Properties predicted by machine learning for known or invented materials (not simulated directly)

Compound & Space group & Case & Theory & Remark & Result \\
\hline
SmNi₂Pt₂ & #129 & (Pt_Ni + Ni_Pt) defect complex, charge: 0 & ML-DFT (r2SCAN) & - & E$_{f}$ (close antisite pair) 0.33 eV \\
TiMo$_{2}$Se$_{4}$S$_{2}$ & P3m1 & (11$\bar{2}$2) surface plane & ML-r²SCAN+rVV10 & - & electron work function 5.22 eV \\
Ba$_{2}$InAsO$_{6}$ & Fm$\bar{3}$m & Mo substitutional on As & ML-hybrid DFT (HSE06) & further charges may be stable & transition level ε(+/0) measured from the VBM 1.96 eV \\
amorphous La52Nb29Ti19 oxide & - & - & ML-r²SCAN+rVV10 & a learned potential made the glass & Young's modulus (Y) 84 GPa \\